This document contains no calculations or measurements, only machine-learned estimates of what each named method would give. Some random noise has been added.

We consider a single Mn adatom paired with a single As atom replacing W at nearest-neighbour distance in WS2 monolayer, for which the estimated HSE06 association energy (energy released on pairing, with all species neutral) is 3.9 eV.
The estimated HSE06 binding energy Eb (neutral defects, energy cost of separating the pair) for the (C_i + Be_Zn) complex in zinc-blende ZnTe is 1.3 eV.
Using estimated HSE06, we find that the binding energy (positive if they attract) (between neutral defects) for the C_O-C_i complex in anatase titanium dioxide is 3.29 eV.
According to estimated HSE06, the pair binding energy (energy released on pairing) for neutral pair from neutral constituents for the As-Al pair (As_S–Al_i) in 2H-MoS2 equals about 1.41 eV.
For interstitial B next to interstitial Zr in α-Al2O3 (R-3c), the pairing energy for neutral pair from neutral constituents (positive means attraction) expected from estimated HSE06 is about 2.41 eV.
Estimated HSE06 | an adsorbed O atom and an extra S atom on the monolayer in adjacent positions in the WS2 monolayer lattice (remark: all defects neutral) | defect-pair binding energy | about 1.3 eV
Entry for Cu on Ga's site next to N on As's site in zinc-blende GaAs (F-43m): estimated HSE06 binding energy (isolated defects minus complex) for neutral defects = about 0.14 eV.
For reference, the estimated HSE06 binding energy (positive if they attract) (between neutral defects) for a vanadium interstitial neighboring Au substituting for Si in zircon-type ZrSiO<sub>4</sub> is 6.88 eV.
When the nearest-neighbour pair of the S adatom and a single Sb atom replacing Te in MoTe2 monolayer is treated with estimated HSE06, the neutral binding energy (referenced to the two isolated neutral defects, positive if pairing is favoured) is about 1.56 eV.
The estimated HSE06 number for the binding energy (positive if they attract) (between neutral defects) of an interstitial nitrogen atom adjacent to the hafnium vacancy (N$_{\mathrm{i}}$–V$_{\mathrm{Hf}}$) in ordered Hf$_{0.5}$Zr$_{0.5}$O$_{2}$ (Pc, long-range-ordered alloy) is 5.02 eV.
Question: For the F-Zn pair (F_O–Zn_i) in alpha-quartz SiO2 (P3_221), what is the complex binding energy (> 0 is attractive) for neutral defects in estimated HSE06? Answer: about 0.7 eV.
The binding energy of the complex for neutral pair from neutral constituents (positive = bound) obtained with estimated HSE06 for a substitutional rhenium impurity at the copper site complexed with a substitutional hydrogen impurity at the oxygen site in cuprite (Cu$_2$O) is 1.4 eV.
If estimated HSE06 is used for the antimony-yttrium pair (Sb$_{La}$–Y$_{La}$) in rhombohedral perovskite LaAlO$_{3}$, the resulting association energy (neutral pair from neutral constituents, positive = bound) is about 0.6 eV.
